Estimates, from a fitted model

For each compound: ML-estimated volume per atom [Å³/atom]; ML-estimated thermal conductivity λ [W/(m K)]; ML-estimated hardness [HV]
ReAsH4S4 = 17.15 1.81 120
C6ClH4MnOSe2 (space group C2/c, No. 15) = 15.08 1.96 200
PbS7Sb4 = 24.5 0.86 90
F6IO2Rh = 14.07 1.58 300
C2CuO6Rb2 = 15.36 1.87 300
Bi11Br4La7 = 31.3 10.7 150
Cs3GaS3 = 34.8 0.63 110
Y3Sc2Ga3O12 (YSGG) = 12.32 5.6 1300